1. Mg6Au2ON in I212121: ML-r²SCAN+rVV10 formation enthalpy -1.02 eV atom⁻¹
2. BaAgSb(10-10) deposited on Cs2PtC2(10-10), lattice match 2: ML-r²SCAN+rVV10 (remark: this method failed a lab check) interfacial work of separation 0.37 J m-2
3. SrCaAsH in P63mc: ML-r²SCAN+rVV10 conduction-band effective mass 0.69 m0
4. K2GeSe3 in No. 2: ML-r²SCAN+rVV10 average lattice thermal conductivity κ_L at room temperature without isotope scattering (Boltzmann transport equation, r2SCAN) 0.63 W/m-K
5. (001) VW2Mo2 surface in No. 12: an ML model of the study of adsorption in HSE06+D4 (starting from r²SCAN's structures) adsorption energy ΔE_N calculated with HSE06+D4 -2.30 eV
6. KCaOsO4 in No. 107: ML-DFT (r2SCAN) formation enthalpy -1.97 eV atom⁻¹
7. (010) GaBr2Cl2 surface in No. 71: ML-r²SCAN+rVV10 ionization potential (IP) 7.07 eV
8. CoAlS2 in I-42d, S migration by the vacancy mechanism, charge: -2, path: the easiest: ML-r²SCAN+rVV10 on a learned potential's paths E_mig 1.32 eV
9. InAlSb (In content 31.25%)/AlAsSb (Sb content 87.5%) heterojunction (substrate: In0.625Al0.375Sb(001)): ML-HSE06 with spin–orbit coupling (remark: this method failed a lab check) CBO (second layer relative to the first layer) -0.20 eV
10. HgP2 in No. 96, As replacing P, in the growth that favours it most: ML-r²SCAN with HSE06 band edges (remark: further charges may be stable) defect formation energy at mid-gap 0.04 eV
11. melt-quenched amorphous Al0.53Si0.47O1.262N0.315: an ML model of a learned potential ρ_mass 2.72 g/cm3
12. (111) KNiZnGa4 surface in No. 123: ML-DFT (r2SCAN) WF 3.20 eV
13. Al(001) on top of LaScO3(010): ML-r²SCAN+rVV10 (remark: this method failed a lab check) interfacial work of separation 1.51 J m-2
14. Cu in Fm-3m, dilute Ag solute: ML-DFT (r2SCAN) enthalpy of solution from the pure element 0.61 eV
15. Si3Hg3P6W2Se4 in No. 9, Se-on-P antisite: ML-r²SCAN+rVV10 with HSE06 band edges (remark: further charges may be stable) (1-/0) charge transition level above the VBM 0.99 eV
16. (0001) InB3O6 surface in No. 148, from the bulk band edges: ML-DFT (r2SCAN) ionization potential (IP) 7.29 eV
17. Nd3S4 in No. 139: ML-r²SCAN+rVV10 plasma frequency 3.47 eV
18. ZrAl3/ZnO(000-1) interface: ML-DFT (r2SCAN) specific interface energy γ_i -3.41 J m-2
19. Hf2ZrCu3 in No. 65: ML-DFT (r2SCAN) plasma frequency 3.62 eV
20. melt-quenched amorphous (Al2O3)0.418(GeO2)0.44(SrO)0.142: ML-DFT (r2SCAN) (remark: a learned potential made the glass) energy of formation -2.81 eV atom⁻¹
21. manganese tungstate (MnWO4) in No. 8: ML-r²SCAN, quasi-harmonic to first order r²SCAN orientation-averaged coefficient of linear thermal expansion at room temperature 7.1 ×10⁻⁶ K⁻¹
22. largely disordered Ta3Hf/amorphous ZrO2 gate stack: ML-DFT (r2SCAN) (remark: a learned potential made the glass) unrelaxed work of adhesion 4.20 J m-2
23. ZnMn2(PO4)3 in No. 2, at 300 K: ML-r²SCAN+U isotopically pure lattice thermal conductivity 1.81 W/m-K
24. AgLiS2 in No. 14, Cu replacing Ag, in the growth that favours it most: ML-r²SCAN with HSE06 band edges (remark: further charges may be stable) defect formation energy at mid-gap 0.09 eV
25. two-layer RhICl: ML-r²SCAN+rVV10 (remark: this method failed a lab check) work of adhesion 0.254 J m-2
26. VTc(100) deposited on MoSe2(0001): ML-r²SCAN+rVV10 (remark: this method failed a lab check) interfacial work of separation 1.72 J m-2
27. Zn2SnO4(001) [spinel (100)]/Si(100) interface, lattice match 3: ML-r²SCAN+rVV10 with HSE06 band edges VBO (film relative to the substrate) -2.39 eV
28. PtO2 in P41212, O and Pt on each other's sites, charge: 0: ML-DFT (r2SCAN) close anti-site pair energy 8.43 eV
29. Sn3Pd3V2O12 in No. 146: ML-r²SCAN+U bulk modulus K 186 GPa
30. (111) Hf3AuN surface in No. 63: ML-DFT (r2SCAN) surface formation energy 2.08 J m-2
31. ZrC/Si(111) interface: ML-r²SCAN with HSE06 band edges (remark: this method failed a lab check) n-type barrier height 0.34 eV
32. P63/mmc Ti2GaN(0001) on I41/amd YPO4(110): ML-r²SCAN+rVV10 with HSE06 band edges (remark: this method failed a lab check) n-type barrier height 2.39 eV